Calculated results with some random noise added

| Crystal | Space group | System | Method | Remark | Transition level above valence band (+5/+3) [eV] |
|---|---|---|---|---|---|
| HfO2 | Pca21 | N on O's site next to a vacancy of O | approximate HSE06 | N_O–v_O(+5) may not be converged; a level of N_O–v_O may be missing | 1.08 |